# ML estimates for possibly hypothetical materials (not first-principles results)

| crystal | theory | remark | estimated Tauc gap [eV] |
|---|---|---|---|
| amorphous Ag56La27Se17 (at.%) | ML-r2SCAN with HSE06's shift | a learned potential made the glass; this method failed a lab check | 1.94 |
| amorphous Si0.52B0.37Al0.11O1.35N0.28 | ML-r2SCAN with HSE06's shift | a learned potential made the glass; this method failed a lab check | 5.97 |
| amorphous Hf0.51Al0.49O0.9N0.57 | ML-r2SCAN with HSE06's shift | a learned potential made the glass; this method failed a lab check | 3.82 |
| amorphous Ge33Ga7Se60 | ML-r2SCAN with HSE06's shift | a learned potential made the glass; this method failed a lab check | 1.37 |